None of the values below was calculated or measured; each is a machine-learned estimate of what the named method would yield. Some random noise has been added.

For the work of adhesion (energy per area to part the interface into relaxed surfaces, leaving the impurity where the energy is lower) for a layer of In(101) on a substrate of Ta-ended ε-Fe2N-type Ta2N(0001) with 0.85 ML of F sandwiched between them (remark: not checked against measurements), the ML-r2SCAN value is 0.8 J/m².
Estimated segregation energy (negative when the best interface site is more stable than a site inside the semiconductor) for C substituting for Ge at the Ge(110) face beneath a layer of AuGa (relaxed from COD 9008926) (remark: an idealized interface) (ML-r2SCAN): -0.37 eV.
The table lists the ML-HSE06 neutral-state binding energy for a single S interstitial paired with interstitial Sc at nearest-neighbour distance in SrTiO3 (I4/mcm) as 3.10 eV.
In ML-r2SCAN, the work of separation associated with Rh(111) on K2NiF4-type Sr2TiO4(001) with a sheet density of 1.1e15 B atoms per cm² trapped beneath the film (remark: not checked against measurements) is 2.5 J/m2.
Property: segregation energy (best interface site versus semiconductor bulk, negative values favour pile-up); system: the Ti_i defect in the interfacial region of Ag/Ge(111) (remark: an idealized interface); ML-r2SCAN value: -1.9 eV.
At the ML-r2SCAN level, the interfacial segregation energy for an extra H atom between lattice sites sitting between the PtGa2 film and the Ge(111) surface (remark: an idealized interface) is -1.5 eV.
For a system consisting of Pt(001) bonded to matlockite-type BiOCl(001) with F at an areal density of 6.6 nm^-2 in between (remark: this method failed a lab check: a work of adhesion's change between two substrates), the ML-r2SCAN+rVV10 work of separation (relaxed separated slabs minus the joined interface, per unit area, with the impurity on its preferred side) is 0.75 J/m².
In the case of the interface between Sn(100) and Ta2O5(100) (B-type pentoxide structure) containing P at an areal density of 6.6 nm^-2 (remark: not checked against measurements), the relaxed separation work (lower of the values for leaving the impurity on the film or on the substrate) from ML-r2SCAN is about 0.1 J/m².
The value we adopt for the ML-HSE06 binding energy (neutral pair relative to its separate neutral parts, positive if bound) of Ge (Fd-3m) with N at an interstitial site sitting right next to one Mg atom in place of a host Ge atom is 1.6 eV.
